Predictions of a model fitted to DFT for possibly hypothetical materials (not simulated directly)

When Sc2IrPd [P4/mmm, tetragonal] is calculated with ML-DFT (r2SCAN), the maximum plasma frequency is 6.53 eV.
We ran ML-r2SCAN+rVV10 on SbIn2CrS6 [P21/m, monoclinic] and found that its largest spin magnetic moment in an atom-centered sphere is 2.74 μ_B.
We ran ML-DFT (r2SCAN) on Li8Zr5GaAu [P-3] and found that its interband ε_2 at 1 eV is 37.1.
We ran ML-DFT (r2SCAN) on Hf4VGa11 [I-4, tetragonal] and found that its light transmittance τ_v of a 10 nm layer is 16.5 %.
We ran ML-r2SCAN+rVV10 on Rb2Au2PaTe4 [C2/m, monoclinic] and found that its m_dh* is 11.3 m_e.
We ran ML-DFT (r2SCAN) on Hf5C4As [Immm, orthorhombic] and found that its single-crystal elastic constant C12 is 102 GPa.
We ran ML-r2SCAN+rVV10 shifted to the HSE06 gap on KAgPb2F6 [P1, triclinic] and found that its Abbe value is 35.7.
We ran ML-r2SCAN+U on NaMnO(AsO4) [P21/c] (at 300 K) and found that its 100 × τ_4ph⁻¹/τ_total⁻¹ for heat-carrying modes is 13.3.